In place of calculations or measurements, all entries below give a machine-learned model's estimate of what the named method would yield. Some random noise has been added.

The segregation energy (dopant energy at the best interface site minus that inside the semiconductor) obtained with ML-predicted r²SCAN for the a-Ta0.6Si0.4O2.3/Si(001) heterointerface hosting an interstitial titanium atom (remark: an idealized interface; a learned potential made the glass) is -1.0 eV.
If ML-predicted r²SCAN is used for the Ga (α-gallium)/Si(001) heterointerface hosting an extra chlorine atom between lattice sites (remark: an idealized interface), the resulting bulk-to-interface transfer energy (dopant energy at the best interface site minus that in the semiconductor) is -4.4 eV.
Evaluating the bulk-to-interface segregation energy for a substitutional gallium atom in the interfacial region of Hf2Cu/Si(001) (remark: an idealized interface) with ML-predicted r²SCAN gives about -1.0 eV.
At the ML-predicted r²SCAN level, the interface segregation energy (referenced to the dopant inside the semiconductor, negative if the best interface site attracts it) for carbon at an interstitial site at the interface between SrGe and Si(110) (remark: an idealized interface) is -2.3 eV.
The ML-predicted r²SCAN result for the segregation energy per dopant atom of the HfSn/SiGe(110) heterointerface hosting interstitial lithium (remark: an idealized interface) is -0.74 eV.
Density functional theory with ML-predicted r²SCAN puts the dopant segregation energy (best interface site relative to the semiconductor interior, negative if the interface is preferred) for TaAl3 (relaxed from COD 4312726) on Si(001) with the magnesium-on-Si substitution at the interface (remark: an idealized interface) at -1.63 eV.
